Neural-network predictions for real and hypothetical materials (not calculations):

an ML model of a learned potential predicts that amorphous 82.4SiO$_{2}$–12.4Ta$_{2}$O$_{5}$–5.3Y$_{2}$O$_{3}$ (mol%) has a mass density of 3.48 g/cm^3.
an ML model of a learned potential gives a-Si$_{18}$Se$_{44}$Te$_{38}$ a mass density of 4.24 g/cm^3.
an ML model of a learned potential predicts that a-Ge$_{0.84}$Ti$_{0.16}$O$_{1.286}$N$_{0.476}$ has a mass density of 3.81 g/cm^3.
an ML model of a learned potential predicts that a-Si$_{0.5}$Al$_{0.28}$Y$_{0.22}$O$_{0.893}$N$_{0.571}$ has a mass density of 3.44 g/cm^3.